Estimates from a network trained on simulations for real and hypothetical materials:

## Sc (0001) contact to SnO monolayer
ML-r²SCAN+rVV10 with HSE06 band edges results
remark: this method failed a lab check
n-SBH: 1.61 eV

## monolayer MoSSe (Se side down) on Ta2Se
ML-r²SCAN+rVV10 with HSE06 band edges results
remark: this method failed a lab check
n-SBH: 0.41 eV